Output of a DFT surrogate for materials that may not exist

Formula	Space group	Theory	Remark	Result
Ca$_{3}$Ni$_{8}$Ag	R3m	ML-r2SCAN	-	formation energy -0.06 eV per atom
cubic K$_{3}$OI(100) with a hexagonal Ru$_{7}$B$_{3}$(0001) overlayer	-	ML-r2SCAN+rVV10	this method failed a lab check	work of separation 2.00 J/m²